Estimated by a model fitted to DFT

Task: estimate the surrogate r²SCAN+rVV10 result for P63/mmc MnAs(10-10) on Pm-3m PbTiO3(110) (remark: this method failed a lab check: work of separation).
Answer: work of separation 0.8 J/m²

Q: What does surrogate r²SCAN+rVV10 give for trigonal SrMg$_2$N$_2$(0001) deposited on trigonal SrMg$_2$Sb$_2$(0001)?
A: The work of separation is 0.99 J/m².

Q: What does surrogate r²SCAN+rVV10 give for cubic ZrC(100) deposited on monoclinic TaSb$_2$(10$\bar{1}$)?
A: The work of separation is 1.24 J/m².

Task: estimate the surrogate r²SCAN+rVV10 result for orthorhombic NiGe(101) deposited on chalcopyrite-type CuPN$_2$(100) (remark: this method failed a lab check: work of separation).
Answer: work of separation 2.53 J/m²

Task: estimate the surrogate r²SCAN+rVV10 result for the N-terminated TaN(11$\bar{2}$1) (ε-TaN structure)/Pd(111) interface (remark: this method has passed no lab check, and failed one on pairs that react).
Answer: work of separation 3.14 J/m²

Task: estimate the surrogate r²SCAN+rVV10 result for orthorhombic PtSi(011) deposited on fcc Rh(111).
Answer: work of separation 3.72 J/m²

Task: estimate the surrogate r²SCAN+rVV10 result for cubic NiAl(110) deposited on trigonal La$_2$O$_2$S(0001) (remark: this method failed a lab check: work of separation).
Answer: work of separation 0.97 J/m²

Task: estimate the surrogate r²SCAN+rVV10 result for MoSi2-type TaNi$_2$(001) deposited on trigonal La$_2$O$_2$Se(01$\bar{1}$1) (remark: this method failed a lab check: work of separation).
Answer: work of separation 1.64 J/m²

Task: estimate the surrogate r²SCAN+rVV10 result for hexagonal Co(0001) deposited on hexagonal PtSn(10$\bar{1}$1).
Answer: work of separation 3.2 J/m²

Task: estimate the surrogate r²SCAN+rVV10 result for tetragonal ThOS(001) deposited on tetragonal Cu$_2$ZnSnSe$_4$(100).
Answer: work of separation 0.56 J/m²

Task: estimate the surrogate r²SCAN+rVV10 result for Pm-3m TmIn3(100) on P-421c Pd4S(001).
Answer: work of separation 3.54 J/m²

Task: estimate the surrogate r²SCAN+rVV10 result for fluorite-type NiSi$_2$(110) deposited on rhombohedral AgScO$_2$(01$\bar{1}$2) (remark: this method failed a lab check: work of separation).
Answer: work of separation 1.17 J/m²